Learned estimates of DFT results for known or invented materials (not calculations)

ML-r2SCAN+rVV10 with HSE06 band edges run on hexagonal InN(11-20) contacted by cubic ScAl₃(110) (remark: this method failed a lab check) finished: Schottky barrier Φ_n = -0.9 eV
ML-r2SCAN+rVV10 with HSE06 band edges run on P-3m1 TiTe2(0001) on R-3m Sr2NBr(10-14) (remark: this method failed a lab check) finished: Schottky barrier Φ_n = 2.3 eV
ML-r2SCAN+rVV10 with HSE06 band edges run on perovskite CaSnO₃(010) contacted by L12 CuAu₃(110) (remark: this method failed a lab check) finished: Schottky barrier Φ_n = 1.4 eV
ML-r2SCAN+rVV10 with HSE06 band edges run on Pnnm Pd2B(110) on P63mc AlN(10-10) (remark: this method failed a lab check) finished: Schottky barrier Φ_n = 3.2 eV
ML-r2SCAN+rVV10 with HSE06 band edges run on orthorhombic La₃TaO₇(100) contacted by α-Pt₂Si(112) (remark: this method failed a lab check) finished: Schottky barrier Φ_n = 3.8 eV
ML-r2SCAN+rVV10 with HSE06 band edges run on γ-AgI(110) contacted by tetragonal TiH₂(101), coincidence cell 3 (remark: this method failed a lab check) finished: Schottky barrier Φ_n = 0.7 eV
ML-r2SCAN+rVV10 with HSE06 band edges run on C2/m NbAs2(001) on Pnnm RuSb2(110) (remark: this method failed a lab check) finished: Schottky barrier Φ_n = -0.1 eV
ML-r2SCAN+rVV10 with HSE06 band edges run on Pm-3m MgPd(100) on P4mm BaTiO3(110) (remark: this method failed a lab check) finished: Schottky barrier Φ_n = 0.0 eV
ML-r2SCAN+rVV10 with HSE06 band edges run on Pnma Ni3B(001) on P63/mmc Sc2O2S(0001) (remark: this method failed a lab check) finished: Schottky barrier Φ_n = 1.2 eV
ML-r2SCAN+rVV10 with HSE06 band edges run on Pm-3m TaIr3(111) on P21/c LaTaO4(001) (remark: this method failed a lab check) finished: Schottky barrier Φ_n = 1.6 eV
ML-r2SCAN+rVV10 with HSE06 band edges run on cubic Cs₂GeF₆(110) contacted by fcc Au(110) (remark: this method failed a lab check) finished: Schottky barrier Φ_n = 3.1 eV
ML-r2SCAN+rVV10 with HSE06 band edges run on cubic YP(100) contacted by bcc Nb(110) (remark: this method failed a lab check) finished: Schottky barrier Φ_n = -0.2 eV